# Output of a DFT surrogate for possibly hypothetical materials

Formula  Symmetry  Case  Method  Remark  Formation energy E_f of the defect with charge -1 for a Fermi level at the top of the valence band [eV]
BaSrAg2Te2F2  P4mm, no. 99  H_i center, growth conditions most conducive to defect formation  ML-r2SCAN with HSE06 band edges  further charges may be stable  3.36
InAlTe3  Cc, no. 9  Co_In center, growth conditions most conducive to defect formation  ML-r2SCAN+rVV10 with HSE06 band edges  further charges may be stable  1.48
Li2NiSnO4  P2/m, no. 10  As_Sn center, growth conditions most conducive to defect formation  ML-r2SCAN with HSE06 band edges  further charges may be stable  4.39
Ga5As3S3  Pmm2, no. 25  O_As center, growth conditions most conducive to defect formation  ML-r2SCAN with HSE06 band edges  further charges may be stable  3.13